formula & symmetry & system & method & remark & result \\
\hline
film of K$_{2}$HgO$_{2}$ (001) on ZnSnSb$_{2}$ (110) & - & - & ML-r²SCAN+rVV10 & this method failed a lab check & work of separation 0.20 J/m² \\
Mg2Ti12Al4Se9N2 & P-6 & - & ML-r²SCAN, quasi-harmonic to first order & - & mean linear thermal expansion at 300 K by r2SCAN 11.2 10⁻⁶/K \\
Y$_{2}$BiO$_{2}$ (101) on Pr$_{2}$O$_{2}$S (0001) & - & - & ML-r²SCAN+rVV10 with HSE06 band edges & this method failed a lab check; 4f levels left out & electron barrier 1.01 eV \\
NaPrGeTeS$_{2}$ & No. 156 & (0001) face & ML-r2SCAN meta-GGA & 4f levels left out & ionization energy 3.42 eV \\
MgO (100) on TlCl (100), fit 2 & - & - & ML-r²SCAN+rVV10 with HSE06 band edges & - & valence offset (film less substrate) -0.92 eV \\
Ag3AsO4 & Pmn21 & - & ML-r²SCAN and r²SCAN+rVV10 & - & static dielectric constant 10.1 \\
Mn$_{7}$In$_{8}$ReF$_{40}$ & No. 2 & - & ML-r2SCAN meta-GGA & - & shear modulus 27.6 GPa \\
Au$_{3}$Bi$_{8}$S$_{13}$ & No. 12 & - & ML-r²SCAN+rVV10 & - & plasma frequency 1.81 eV \\
melt-quenched amorphous Ga$_{0.73}$Ta$_{0.18}$P$_{0.09}$O$_{1.77}$ & - & - & ML-r²SCAN+rVV10 & a learned potential made the glass & Young's modulus 91 GPa \\
LaHf$_{7}$Al$_{15}$CuIr$_{7}$ & No. 189 & - & ML-r2SCAN meta-GGA & - & estimated band gap 0.00 eV \\
Zr$_{7}$C$_{2}$ & No. 160 & (11$\bar{2}$0) face & ML-r2SCAN meta-GGA & - & work function 3.27 eV \\
Pm-3m ZrRh3(110) on Fm-3m Li2Se(111), fit 4 & - & - & ML-r²SCAN+rVV10 & this method failed a lab check & work of separation 1.42 J/m² \\
Ag3SbO4 & Pmn21 & N on O's site, in the growth that favours it most & ML-r²SCAN with HSE06 band edges & further charges may be stable & formation energy with Fermi level in mid gap 4.01 eV \\
Hf8Al4GePt7 & P-3m1 & - & ML-r2SCAN meta-GGA & - & formation energy -1.04 eV/atom \\
film of Ho (0001) on RbLuS$_{2}$ (0001) & - & - & ML-r²SCAN+rVV10 & this method failed a lab check & work of separation 0.18 J/m² \\
Sr$_{5}$HfGe$_{2}$ & No. 55 & - & ML-r2SCAN meta-GGA & - & shear modulus 18.7 GPa \\